Surrogate-model predictions for known or invented materials (not calculations):

ML-DFT (r2SCAN) run on PtCoGaMg (space group F4̄3m) finished: interband imaginary permittivity ε″ at 0.5 eV = 31.8
ML-DFT (r2SCAN) run on VMg₁₁Ca₃N₁₁ (space group P2₁2₁2₁) finished: magnetization M = 0.000 Bohr magnetons per atom